Machine-learning estimates, not calculations

cubic BN, 1NN complex of P on the N sublattice with Ga occupying one B site
functional: ML-HSE06
binding energy for Ga_B(0) + P_N(0) → Ga_B–P_N(0): -0.54 eV